# ML estimates for known or invented materials

At the ML-r²SCAN+rVV10 with HSE06 band edges level, a Co substitutional on Mg (CoMg) in InMg2AgSe4 (No. 8) (remark: further charges may be stable) shows a transition level below conduction band (0/-1) of 0.01 eV.

According to ML-r2SCAN, CuY2BSe2S2O (No. 9) has a r2SCAN gap without the coupling of 1.69 eV.

According to ML-r²SCAN+U, RuZnBi2S8 (No. 1) has a hole mass (along c) of 1.68 m_e.

At the ML-r2SCAN level, Pd16Mn2Y3Ca3 (No. 216) shows an interband ε2 (1.5 eV) of 25.4.

At the ML-HSE06 level, a H interstitial (H_i) in CrSi2 (No. 180) (remark: further charges may be stable) shows a transition level below conduction band (+1/0) of 0.45 eV.

At the ML-r²SCAN+rVV10 level, K4OI2 (No. 139) shows an electron mass (in the ab plane) of 0.37 m_e.

At the ML-r²SCAN+rVV10 level, a Nb5N6 (10-10) [P63/mcm]/NdSb (100) [Fm-3m] junction shows a contact potential of -0.42 eV.

According to ML-r2SCAN, Cr5InGa (P4/mmm) has a least unscreened plasma energy over polarisations of 1.82 eV.